Estimates for ideal, clean interfaces

We ran ML-estimated r2SCAN+rVV10 on Pm-3m SrTl(100) on a R-3m CuAlO$_{2}$(01-12) substrate (remark: this method failed a lab check: work of separation) and found that its ideal work of separation is 1.1 J m-2. We ran ML-estimated r2SCAN+rVV10 on P6$_{3}$/mmc Be(0001) on a R-3m RbErO$_{2}$(0001) substrate (remark: this method failed a lab check: work of separation) and found that its ideal work of separation is 0.4 J m-2. When P6/mmm NbB$_{2}$(0001) on a Fm-3m SrF$_{2}$(111) substrate is calculated with ML-estimated r2SCAN+rVV10 (remark: this method failed a lab check: work of separation), the ideal work of separation is 0.6 J m-2. When C2 Ni$_{5}$Ge$_{3}$(100) on a Pmmm KAuO$_{2}$(011) substrate is calculated with ML-estimated r2SCAN+rVV10 (remark: this method failed a lab check: work of separation), the ideal work of separation is 1.4 J m-2. We ran ML-estimated r2SCAN+rVV10 on Cmcm YGe(001) on Fddd TiSi2(111) and found that its ideal work of separation is 2 J m-2. When Im-3m Na(110) on I4/mcm Mo2B(211) is calculated with ML-estimated r2SCAN+rVV10, the ideal work of separation is 1.4 J m-2. We ran ML-estimated r2SCAN+rVV10 on Pm-3m HoTl(100) on a Pm-3m K$_{3}$AuO(100) substrate (remark: this method failed a lab check: work of separation) and found that its ideal work of separation is 1.2 J m-2. When P-4m2 HgCdTe$_{2}$(100) [zincblende (110)] on a R-3c LaAlO$_{3}$(10-14) substrate is calculated with ML-estimated r2SCAN+rVV10, the ideal work of separation is 0.6 J m-2. We ran ML-estimated r2SCAN+rVV10 on P6$_{3}$/mcm Sc$_{5}$Si$_{3}$(0001) on a P6$_{3}$/mmc Os(0001) substrate and found that its ideal work of separation is 4.3 J m-2. When Pm-3m BaSnO$_{3}$(100) on a P2$_{1}$/c Ag$_{2}$SiS$_{3}$(001) substrate is calculated with ML-estimated r2SCAN+rVV10, the ideal work of separation is 0.7 J m-2. When R-3m KYS$_{2}$(0001) on a P6$_{3}$/mmc MoS$_{2}$(0001) substrate is calculated with ML-estimated r2SCAN+rVV10, the ideal work of separation is 0.2 J m-2. When Cmcm TlI(010) on a Pmc2$_{1}$ AlGaN$_{2}$(010) [wurtzite (10-10)] substrate is calculated with ML-estimated r2SCAN+rVV10, the ideal work of separation is 0.8 J m-2. When P-3m1 PtSe$_{2}$(0001) on a Fm-3m Cs$_{2}$TeBr$_{6}$(111) substrate is calculated with ML-estimated r2SCAN+rVV10 (remark: this method failed a lab check: work of separation), the ideal work of separation is 0.3 J m-2. We ran ML-estimated r2SCAN+rVV10 on Fm-3m CaTe(100) on a P4/nmm BaHCl(001) substrate and found that its ideal work of separation is 0.7 J m-2. When Cu(001) on YTaO4(010) (M′-fergusonite structure) is calculated with ML-estimated r2SCAN+rVV10 (remark: this method failed a lab check: a work of adhesion's change between two substrates), the ideal work of separation is 0.9 J m-2. We ran ML-estimated r2SCAN+rVV10 on I-42m Cu$_{2}$HgGeS$_{4}$(110) on a Fm-3m Rb$_{2}$S(110) substrate and found that its ideal work of separation is 0.8 J m-2.